Surrogate-model predictions.

Task: estimate the ML-r2SCAN + SOC result for KPaLa2O6 in Pmn21.
Answer: coefficient α of the linear-in-k spin splitting in the conduction band 0.1180 eV Å

Q: What does ML-r²SCAN give for YGaAl2 in P4/mmm?
A: The minimum plasma energy ħω_p is 6.08 eV.

Q: What does ML-r²SCAN give for Sr2Mg2In8Ag in Amm2?
A: The second-order elastic constant C12 is 31 GPa.

Task: estimate the ML-r2SCAN+rVV10 result for FrAs4O6Br in P6/mmm.
Answer: energy difference between the first and second conduction bands 0.18 eV